Machine-learning estimates for real and hypothetical materials (not first-principles results):

[an ML model of the study of adsorption in HSE06 (starting from r2SCAN's structures)] (320)-oriented Sc₃AlV₄O₁₂ surface (Pna2₁, orthorhombic): HSE06 adsorption energy of NH₃ = -1.33 eV
[ML-DFT (r2SCAN)] CsCa₂Mg₂B₃N₆ (P-1, triclinic): mean linear CTE at room temperature = 11.2 ×10⁻⁶ K⁻¹